Estimated by a model fitted to DFT

[ML-predicted r²SCAN+rVV10] Fm3̄m NiSi₂ (110)/P6₃mc ZnO (112̄0) (remark: this method failed a lab check: work of separation): interface separation energy = 1.37 J/m2
[ML-predicted r²SCAN+rVV10] Imm2 Cu₂GeTe₃ (101)/I4/mmm Ba₄Sb₂O (001) (remark: this method failed a lab check: work of separation): interface separation energy = 0.89 J/m2
[ML-predicted r²SCAN+rVV10] P6/mmm FeSn (101̄0)/Pnma SnSe (100) (remark: this method failed a lab check: work of separation): interface separation energy = 0.8 J/m2
[ML-predicted r²SCAN+rVV10] Pbcn MgNb2O6(100) on Pm-3m KMnF3(111): interface separation energy = 1.02 J/m2
[ML-predicted r²SCAN+rVV10] Im3̄m V (100)/I4/mcm Mo₅Si₃ (110): interface separation energy = 4.45 J/m2
[ML-predicted r²SCAN+rVV10] Cmcm YSi(010) on R-3m Sb(0001): interface separation energy = 1.21 J/m2
[ML-predicted r²SCAN+rVV10] Pm-3m ErMg(111) on Fm-3m Na2S(111) (remark: this method failed a lab check: work of separation): interface separation energy = 0.71 J/m2
[ML-predicted r²SCAN+rVV10] P2/c YTaO4(001) on P-3m1 CaMg2As2(0001): interface separation energy = 1.25 J/m2
[ML-predicted r²SCAN+rVV10] Pnma ZrPtGe(001) on Fm-3m Cu(100): interface separation energy = 3.32 J/m2
[ML-predicted r²SCAN+rVV10] P63/mmc Cd(0001) on R-3m Bi3Se4(0001): interface separation energy = 0.4 J/m2
[ML-predicted r²SCAN+rVV10] Fm3̄m Fe₃Al (100)/Fm3̄m NaF (100) (remark: this method failed a lab check: work of separation): interface separation energy = 0.62 J/m2
[ML-predicted r²SCAN+rVV10] P3̄m1 Ta₂C (0001)/Fm3̄m Co₂FeAl (110): interface separation energy = 5.02 J/m2
[ML-predicted r²SCAN+rVV10] I4/m Nb4N5(001) on Cmcm SnSe(010) (remark: this method failed a lab check: work of separation): interface separation energy = 0.87 J/m2
[ML-predicted r²SCAN+rVV10] P4₂/mnm MnO₂ (100)/I4̄3m Ca₄Al₆O₁₃ (100): interface separation energy = 1.1 J/m2
[ML-predicted r²SCAN+rVV10] Fm-3m HgF2(110) on Fm-3m RaF2(111): interface separation energy = 2.22 J/m2
[ML-predicted r²SCAN+rVV10] Fm3̄m ScN (100)/P2/c ScNbO₄ (010): interface separation energy = 1.09 J/m2
[ML-predicted r²SCAN+rVV10] P2₁/c ZnAs₂ (100)/Fd3̄m MgIn₂S₄ (100): interface separation energy = 0.9 J/m2
[ML-predicted r²SCAN+rVV10] Pnma K₂SO₄ (100)/Pbcn MgNb₂O₆ (100): interface separation energy = 1.14 J/m2
[ML-predicted r²SCAN+rVV10] Ta (110)–CoSi (001) interface (remark: this method has passed no lab check, and failed one on pairs that react): work of interfacial separation per unit area = 4.6 J/m2
[ML-predicted r²SCAN+rVV10] Pnma Pd₃B (110)/Pnma Ni₂Si (100): interface separation energy = 3.55 J/m2
[ML-predicted r²SCAN+rVV10] P3̄1m Ta₂N (112̄1̄)/P3₂21 SiO₂ (011̄1) (remark: this method failed a lab check: work of separation): interface separation energy = 1.92 J/m2
[ML-predicted r²SCAN+rVV10] P4₂/mnm IrO₂ (101)/C2/m Ta₂Te₃ (201̄): interface separation energy = 0.58 J/m2
[ML-predicted r²SCAN+rVV10] P2₁/m TiS₃ (001)/R3̄m CdCl₂ (0001): interface separation energy = 0.26 J/m2
[ML-predicted r²SCAN+rVV10] P21/m MoTe2(001) on Fm-3m DyH2(110): interface separation energy = 0.98 J/m2
[ML-predicted r²SCAN+rVV10] P6₃/mmc BaAgSb (101̄0)/Pm3̄m RbAu (110): interface separation energy = 0.6 J/m2
[ML-predicted r²SCAN+rVV10] P4/mcc NbTe₄ (100)/R3̄m TlErS₂ (0001) (remark: this method failed a lab check: work of separation): interface separation energy = 0.23 J/m2
[ML-predicted r²SCAN+rVV10] I4₁md NbP (001)/I4̄ ZnGa₂Te₄ (001) (remark: this method failed a lab check: work of separation): interface separation energy = 2.53 J/m2
[ML-predicted r²SCAN+rVV10] Cmc21 WP2(111) on I4/mcm Ta2Ni(110): interface separation energy = 4.49 J/m2
[ML-predicted r²SCAN+rVV10] R3̄c GaF₃ (011̄2)/Cmc2₁ Si₂N₂O (110): interface separation energy = 1.9 J/m2
[ML-predicted r²SCAN+rVV10] Pm3̄m TmIn₃ (111)/P6₃/mmc AuSn (0001): interface separation energy = 2 J/m2
[ML-predicted r²SCAN+rVV10] Pm3̄n Mo₃Ge (100)/I4/mmm Sr₃Ti₂O₇ (001) (remark: this method failed a lab check: work of separation): interface separation energy = 1.5 J/m2
[ML-predicted r²SCAN+rVV10] Ba (110)–α-cristobalite-structured SiO₂ (101) interface (remark: this method failed a lab check: a work of adhesion's change between two substrates): work of interfacial separation per unit area = 0.35 J/m2